Neural-network predictions for known or invented materials (not simulated directly):

When Al0.62Si0.32Hf0.06O1.107N0.389 glass is calculated with ML-r²SCAN with HSE06's shift (remark: a learned potential made the glass; this method failed a lab check), the predicted optical band gap E_g from the Tauc plot is 5.0 eV. When trigonal CoGeIr2Pd6O2 (P-3m1) is calculated with ML-DFT-r2SCAN, the ω_p is 3.7 eV. When orthorhombic AlInN2(100) [wurtzite (11-20)] on top of monoclinic HfO2(111) is calculated with ML-r²SCAN+rVV10 with HSE06 band edges, the E_v(AlInN2) - E_v(HfO2) is 1.5 eV. When orthorhombic MnV6Ga7Pt (Cmmm) is calculated with ML-DFT-HSE06, the predicted E_gap is 0.0 eV. We ran ML-r²SCAN+rVV10 on orthorhombic Ba4InN (Cmcm) and found that its predicted E_gap is 0.0 eV. We ran ML-r²SCAN+rVV10 with HSE06 band edges on a body-centered tetragonal In(101)/rhombohedral LiTaO3(11-20) Schottky contact (remark: this method failed a lab check) and found that its φ_Bn is 0.7 eV. When a film of largely disordered LaMo on a-Al2O3, interfacial oxygen 2 nm⁻² is calculated with ML-DFT-r2SCAN (remark: a learned potential made the glass; this method failed a lab check), the effective work function of the metal on the dielectric is 3.1 eV. When the (1 1 1) face of cubic ZrOFe2 (Fm-3m) is calculated with ML-r²SCAN+rVV10, the vacuum work function is 4.1 eV. When tetragonal BaO2(001) on top of tetragonal Pb2ZrTiO6(110) [perovskite (100)] is calculated with ML-r²SCAN+rVV10 with HSE06 band edges, the E_v(BaO2) - E_v(Pb2ZrTiO6) is -0.3 eV. We ran ML-r²SCAN+rVV10 with HSE06 band edges on Pnma GeSe(001) on F-43m AlAs(110) and found that its E_v(GeSe) - E_v(AlAs) is 0.4 eV. When the (001) surface of Zn3P2 (P42/nmc) is calculated with ML-r²SCAN+rVV10, the ionization potential (IP) is 4.4 eV. When O-site Cl in hexagonal InAlO3 (P63/mmc) (growth conditions most conducive to defect formation) is calculated with ML-r²SCAN with HSE06 band edges (remark: further charges may be stable), the E_form (E_F at midgap) is 2.0 eV. When monoclinic Sr2HoSiBiO8 (P21/c) is calculated with ML-DFT-r2SCAN, the static dielectric constant is 16. When the (0 1 0) face of orthorhombic Ca5Al2Si2N8 (Pbcn) (from the bulk band edges) is calculated with ML-DFT-HSE06, the ionization potential (IP) is 3.0 eV. When the (010) surface of Sc6CuAl5 (Cmmm) is calculated with ML-DFT-r2SCAN, the vacuum work function is 3.8 eV. When ScCoCl6 (C2) is calculated with ML-r²SCAN+U+rVV10, the valence-band hole effective mass is 3.2 mₑ.